Approximate values from a learned model for real and hypothetical materials.

With ML-r2SCAN, we obtain for Cr2Ca3O9 (R-3c) (remark: without LO-TO splitting) a top zone-centre optical mode of 944 cm⁻¹.
With ML-r2SCAN, we obtain for Ga3RuRh2Zr3 (P4_2) a predicted band gap Eg of 0.00 eV.
Calculations on palladium in ruthenium at 550 K with ML-r2SCAN yield a grain boundary segregation free energy of -0.39 eV.
Calculations on Se on P's site in AlGeP (P3m1) with ML-r2SCAN with HSE06 band edges (remark: further charges may be stable) yield a donor level (+/0) above Ev of 1.25 eV.
With ML-r2SCAN+rVV10 with HSE06 band edges, we obtain for P63/mmc Hf(10-10) on I41/amd HfSiO4(110) (remark: this method failed a lab check) an n-type Schottky barrier of 1.90 eV.
With ML-r2SCAN, we obtain for a neutral Pd vacancy in WPdIr2 (Cmcm) (Pd-rich) an E_f of 1.84 eV.
With ML-r2SCAN, we obtain for Cu2S (P-31c) (temperature: 300) a direction-averaged phonon thermal conductivity of the isotopically pure crystal at room temperature from the Boltzmann transport equation with r2SCAN of 0.88 W m-1 K-1.
Calculations on Ta6H4Cl2N2NiS (Pmma) with ML-r2SCAN+rVV10 (remark: without LO-TO splitting) yield a top zone-centre optical mode of 1610 cm⁻¹.
Calculations on the (0001) surface of Nb2GaC (P63/mmc) with ML-RPBE yield a ΔE_N (RPBE) of -2.18 eV.
With ML-r2SCAN+rVV10, we obtain for a Cu3Au(111) contact to 1L-WSSe (S side down) a rigid work of separation of 0.72 J m-2.
With ML-r2SCAN, we obtain for the crystalline VW/a-HfSiO4 interface (remark: a learned potential made the glass; this method failed a lab check) an effective work function (EWF) of 4.28 eV.
Calculations on amorphous Ta45Bi32Lu14Ir9 oxide with ML-r2SCAN with HSE06's shift (remark: a learned potential made the glass; this method failed a lab check) yield a predicted Tauc band gap of 3.96 eV.
With ML-r2SCAN, we obtain for the (110) surface of ScZr2InN (P4/mmm) a surface formation energy of 1.73 J m-2.
With ML-HSE06, we obtain for Cu3FeV2Sc3O14 (P2/m) a predicted band gap Eg of 3.05 eV.
Calculations on the interface between a-Al0.5Be0.5O1.71N0.19 and GaN with ML-r2SCAN with hybrid band edges (remark: a learned potential made the glass; this method failed a lab check) yield a conduction band discontinuity (Al0.5Be0.5O1.71N0.19 relative to GaN) of 2.80 eV.
With ML-r2SCAN with HSE06 band edges, we obtain for the O vacancy (V_O) in YLi2KSi6O15 (Imma) (in the growth limit that most favours this defect) (remark: further charges may be stable) an energy of defect formation with the Fermi level at the gap centre of 1.02 eV.
With ML-r2SCAN, we obtain for Ta3Y3Hf2N8 (Im-3m) a shear modulus of elasticity of 159 GPa.
Calculations on amorphous Bi2O3-PbO-Ta2O5 (27.6 mol% PbO and 10.3 mol% Ta2O5, balance Bi2O3) with ML-r2SCAN (remark: a learned potential made the glass) yield a static k value of 25.4.
Calculations on Cr2Ni6Zr3 (Im-3m) with ML-r2SCAN yield a shear modulus of elasticity of 79 GPa.
With ML-HSE06 with spin–orbit coupling, we obtain for the junction between Si1−xGex (x = 0.75) and Si1−xGex (x = 0.6875) on a (001) Si substrate (remark: this method failed a lab check) a band offset VBM(Si0.25Ge0.75) − VBM(Si0.3125Ge0.6875) of 0.06 eV.
With ML-r2SCAN+rVV10, we obtain for TlTmHfSe4 (P-1) a ΔHf of -1.57 eV atom⁻¹.
Calculations on the junction between NaTaO3 and PbHfO3 on a (001) LSAT substrate with an ML model of a dielectric-dependent hybrid with spin–orbit coupling (remark: this method failed a lab check) yield a band offset VBM(NaTaO3) − VBM(PbHfO3) of -1.27 eV.
Calculations on a Zr-on-La substitution (Zr_La) in NbLaNaKO5 (P4/nmm) with ML-r2SCAN with HSE06 band edges (remark: further charges may be stable) yield a donor level (+/0) above Ev of 4.40 eV.
With ML-r2SCAN, we obtain for Ti6MoCo5 (C2/m) a ΔHf of -0.30 eV atom⁻¹.
With ML-r2SCAN+U, we obtain for GaMnNaO4 (Pna2_1) a predicted band gap Eg of 2.06 eV.
Calculations on two-layer CoPdSe4 with ML-r2SCAN+rVV10 (remark: this method failed a lab check) yield a W_sep of 0.651 J m-2.
With ML-r2SCAN, we obtain for RuTi on amorphous SiO2 (remark: a learned potential made the glass) an unrelaxed work of adhesion of 2.29 J m-2.
Calculations on the LaMg(100)/InN(11-20) interface with ML-r2SCAN+rVV10 with HSE06 band edges (remark: this method failed a lab check) yield an n-type Schottky barrier of -0.81 eV.
Calculations on amorphous Y2O3-SrO-SiO2 (25.8 mol% Y2O3 and 25.2 mol% SiO2, balance SrO) with ML-HSE06 (remark: a learned potential made the glass) yield a predicted E_gap (incl. tail states) of 4.80 eV.
With ML-r2SCAN+rVV10, we obtain for SnTl2Te2 (010) (Cmc2_1) a valence band maximum below the vacuum level of 4.07 eV.
Calculations on Ga4SbS8 (Cm) with ML-r2SCAN+rVV10 (remark: without LO-TO splitting) yield a top zone-centre optical mode of 407 cm⁻¹.
With ML-PBEsol, we obtain for HfSnAs (P4/nmm) a bulk modulus K of 106 GPa.